| Formula | Space group | Functional | Bulk modulus B_0 [GPa] |
|---|---|---|---|
| PaTaNO₂ | P4/mbm | ML-PBEsol | 262 |